A fitted model's guesses for real and hypothetical materials (not simulated directly)

Task: estimate the ML-r²SCAN+rVV10 result for Cu6Ga3Ir2Pt (No. 139).
Answer: tensile modulus 179 GPa

Q: What does ML-r²SCAN give for FePt8Y3 (No. 166)?
A: The tensile modulus is 180 GPa.

Q: What does ML-r²SCAN+rVV10 give for Br3Cu2Rb (No. 63)?
A: The tensile modulus is 23 GPa.

Q: What does ML-r²SCAN give for Pm2Pt (C2/m)?
A: The tensile modulus is 62 GPa.

Task: estimate the ML-r²SCAN result for Mo2P (Pnma).
Answer: tensile modulus 295 GPa

Task: estimate the ML-r²SCAN result for AgAuH2O2 (No. 5).
Answer: tensile modulus 36 GPa

Q: What does ML-GGA-PBEsol give for Ba4GaNb3 (Pmm2)?
A: The tensile modulus is 22 GPa.

Q: What does ML-r²SCAN+rVV10 give for Au3Ga3O6Sn2 (No. 217)?
A: The tensile modulus is 91 GPa.

Q: What does ML-r²SCAN give for Fe6Nb5Si3Zn2 (No. 87)?
A: The tensile modulus is 223 GPa.

Q: What does ML-r²SCAN give for Li3Zn3Si3AsO13 (C2/m)?
A: The tensile modulus is 148 GPa.

Q: What does ML-r²SCAN give for Zr5CuIn3 (P-62m)?
A: The tensile modulus is 136 GPa.

Task: estimate the ML-r²SCAN result for GaHf2Rh5 (No. 55).
Answer: tensile modulus 257 GPa

Q: What does ML-r²SCAN give for F8Pd2Tb (No. 12)?
A: The tensile modulus is 52 GPa.

Q: What does ML-r²SCAN give for F6HfPd (No. 148)?
A: The tensile modulus is 40 GPa.

Q: What does ML-r²SCAN+rVV10 give for Sc8CO3 (C2/m)?
A: The tensile modulus is 143 GPa.

Task: estimate the ML-r²SCAN+rVV10 result for Na2Se2O5 (P1).
Answer: tensile modulus 42 GPa